# ML estimates for real and hypothetical materials (not calculations)

[ML-r2SCAN] Tl3Ga4Se7S (space group P-62m), (10-10) surface: ionisation energy = 5.25 eV
[ML-r2SCAN] Hf5Ga3 on InGaP2(001): interfacial energy γ = -0.42 J/m²
[ML-HSE06] amorphous Sb73La27 oxide (remark: a learned potential made the glass): predicted bandgap with tail states = 3.90 eV
[ML-HSE06] ClNb₃O₇ (space group P2₁/c): static dielectric constant ε0 = 29.4
[ML-r2SCAN+rVV10] amorphous Zr42Mg29Si25B4 oxide (remark: a learned potential made the glass): mass density ρm = 4.01 g/cm3
[ML-r2SCAN] Nb₂Ni₃Rh₃ (space group Immm): G = 100 GPa
[ML-r2SCAN+rVV10] Se₃Si₂ (space group Cmcm) (remark: without LO-TO splitting): top zone-centre optical mode = 539 1/cm
[ML-r2SCAN] amorphous Si₅₃Zr₂₅Ca₂₂ (density 2.381 g/cm³) (remark: a learned potential made the glass): static k value = 16.5
[ML-r2SCAN] largely disordered CaMo on amorphous HfSiO4 (remark: a learned potential made the glass): unrelaxed W_sep = 3.03 J/m²
[ML-r2SCAN with HSE06 band edges] Si (001) covered by ZrBi, with Sn segregated at the interface (remark: this method failed a lab check): φBn = 0.26 eV
[ML-r2SCAN, quasi-harmonic to first order] NiPt4C (space group R-3m): r²SCAN orientation-averaged coefficient of linear thermal expansion at 300 K = 9.3 10⁻⁶/K
[ML-r2SCAN] Ag₃C₆CsMnN₆ (space group P312): electron effective mass m* = 0.78 mₑ
[ML-r2SCAN with HSE06 band edges] PtS (space group P4₂/m), P_S center, Δμ at the growth limit of lowest defect ΔHf (remark: further charges may be stable): formation energy ΔEf with the Fermi level at the center of the bandgap = 0.85 eV
[ML-r2SCAN] CrPt in contact with ZrO₂ (remark: a learned potential made the glass; this method failed a lab check): effective work function = 4.41 eV
[ML-HSE06] N₄Sc₂Zn₃ (space group P4/mmm), N_Sc center (remark: further charges may be stable): (+/0) defect level above the top of the valence band = 0.59 eV
[ML-DD-RSH-CAM] BBaNaP₂ (space group Fmmm), Ba_Na center (remark: further charges may be stable): (+/0) defect level above the top of the valence band = 1.93 eV
[ML-r2SCAN+rVV10] amorphous Al₂O₃-GeO₂-ZrO₂ (43.9 mol% Al₂O₃ and 11.5 mol% ZrO₂, balance GeO₂) (remark: a learned potential made the glass): mass density ρm = 3.89 g/cm3
[ML-BEEF-vdW, on RPBE's structures] (112̄0)-oriented Ga₅Si surface (space group P6̄2m): H adsorption energy (BEEF-vdW) = 0.23 eV
[ML-r2SCAN] U3Mn4Ga2 (space group Cmmm): unscreened plasma frequency = 2.42 eV
[ML-r2SCAN+rVV10] Fm-3m K2PtCl6(100) on Fm-3m BaTe(100) (remark: this method failed a lab check): ideal work of separation (W_sep) = 0.20 J/m²
[ML-r2SCAN and r2SCAN+rVV10] KNaSb₂Se₄ (space group P1): ε_inf = 6.68
[ML-r2SCAN] Zr5Re (space group C2/m): unscreened plasma frequency = 3.94 eV
[ML-r2SCAN+rVV10] Sb (space group R3̄m), W at infinite dilution: enthalpy of dissolution of the solute from its elemental form = 3.23 eV
[ML-r2SCAN] Y2MoO6 (space group Ama2), at 300 K: lattice thermal conductivity κ_pure of isotopically pure material = 1.99 W/(m K)